Within ML-r²SCAN+rVV10, MgIn$_2$S$_4$ (P4$_1$22, #91) is found to have a shear modulus of elasticity of 29.1 GPa.